README: all listed values are machine-learned estimates of what the stated method would give and should not be cited as calculations or measurements. Some random noise has been added.

The binding energy (positive if they attract) (between neutral defects) for Fe on B's site next to Mg on B's site in h-BN (P63/mmc), according to ML-hybrid DFT (HSE06), is 1.0 eV.
With the ML-hybrid DFT (HSE06) functional, the binding energy of the complex for neutral defects (positive if bound) for a Te–Li defect pair (Te_O–Li_i) in monoclinic ZrO2 works out to -0.27 eV.
ML-hybrid DFT (HSE06) | interstitial Cl next to interstitial Mo in tetragonal SrTiO3 (I4/mcm) | pair binding energy for neutral pair from neutral constituents (energy cost of separating the pair) | 3.3 eV
As for Al on Sc's site next to P on O's site in cubic Sc2O3 (Ia-3), the E_bind (positive if bound) for neutral defects with ML-hybrid DFT (HSE06) comes out at 0.87 eV.
Density functional theory with ML-hybrid DFT (HSE06) puts the binding energy (positive if they attract) (between neutral defects) for a Sn-site vacancy adjacent to a Cu interstitial (V_{Sn}–Cuᵢ) in α-SnO (P4/nmm) at 1.28 eV.
The ML-hybrid DFT (HSE06) value of the complex binding energy (> 0 is attractive) for neutral pair from neutral constituents for a complex of a vacancy on the gallium sublattice and a germanium dopant on a gallium site in zinc-blende GaAs (No. 216) is 1.18 eV.
The ML-hybrid DFT (HSE06) result for the binding energy (positive if bound) for neutral defects of a H interstitial defect paired with a Ti substitutional on B in h-boron nitride (P63/mmc, No. 194) is about 2.05 eV.
For a vacancy–iron defect pair (Va_P–Fe_In) in zinc-blende InP, the ML-hybrid DFT (HSE06) complex binding energy (> 0 is attractive) for neutral defects is 0.6 eV.
Checked the ML-hybrid DFT (HSE06) E_bind (energy released on pairing) for neutral defects for the (P_C + Nb_i) complex in 4H-CSi and got about 0.8 eV.
The ML-hybrid DFT (HSE06) result for the pairing energy (> 0 is attractive) for neutral defects of Cl on O's site next to F on O's site in Si2N2O (Cmc21) is 0.3 eV.
Note that the ML-hybrid DFT (HSE06) binding energy (positive if they attract) (between neutral defects) for the Fᵢ–Ag_Sn pair in rutile SnO₂ (P4₂/mnm, #136) is 0.5 eV.
If you need the binding energy for neutral pair from neutral constituents (positive if bound) for Ni on Zn's site next to interstitial Cr in ZnTe (F-43m), ML-hybrid DFT (HSE06) gives 1.6 eV.
Note on a pair made of interstitial Ag and Al-site vanadium in 2H-AlN: binding energy (positive if they attract) (between neutral defects) with ML-hybrid DFT (HSE06) is 1.2 eV.
For the binding energy (positive if they attract) (between neutral defects) for a Zr–vacancy defect pair (Zr$_{\mathrm{Zn}}$–Vac$_{\mathrm{O}}$) in wurtzite zinc(II) oxide (P6$_{3}$mc, no. 186), the ML-hybrid DFT (HSE06) value is about 0.19 eV.
The predicted pairing energy (neutral defects, positive means attraction) for the Pt-Hf pair (Pt_{i}–Hf_{i}) in ordered Hf0.5Zr0.5O2 (Pc, No. 7, ordered alloy phase), using ML-hybrid DFT (HSE06), is about 1.50 eV.
Q: What is the ML-hybrid DFT (HSE06) binding energy (positive if they attract) (between neutral defects) for a Cl_F-Al_Ca pair in CaF2 (Fm-3m)? A: about 0.7 eV.
